Estimates, from a fitted model

# ML-estimated enthalpy of formation from the elements [eV atom⁻¹]; ML-estimated heat conductivity [W/(m K)]
Al₂CO₅ -2.75 7.1
LaB₂ -0.55 30.1
CaIn₂H₂SO₈ -1.93 2.22
K₃Yb₃Si₂O₁₀ -3.22 3.32
RbGdBF₇ -3.68 1.51
TiC0.8645Ir0.0455 -0.95 26.8
YSrAsO -2.50 3.05
Dy₄Ge₄Mg₂RuC -0.73 5.2
Y5As3 -1.38 3.29
CuI₂ -0.23 1.48
KLa2F7 -4.19 2.64
FeSc₂O₄ -3.19 5.7
LiIrBr4 -0.85 1.36
Rb2TiO3 -2.65 1.51
Rb5Au2F11 -2.18 0.81
Cl₂₇ReW -0.49 1.29
Rb₂Al₃H₁₁ -0.23 3.16
AlAg₃P₂ -0.19 1.60
AsPI4Br6 -0.27 0.64
AsSe₂ (P2₁/c, monoclinic) -0.11 1.70
IrO -0.42 48.4
TlAl₂ 0.09 60
Ta2Mn3Si9Ge4 -0.29 11.6
Na3AlN2 (Ia-3) -0.60 4.27
Co₂Ni -0.03 131
In2WO6 -2.04 10.2
Ca₇PbO₈ -2.98 3.68
O₇Pt₂Ho₂ -2.24 5.8
YH₁₂Br₃O₆ -1.29 1.32
Eu₀.₉₅Co₀.₀₅ZnS₂.₉₆₈ (Pnma, orthorhombic) -1.48 1.89
GdNO₄ -1.82 3.29
ZrMnAg₃F₁₁ -2.48 0.61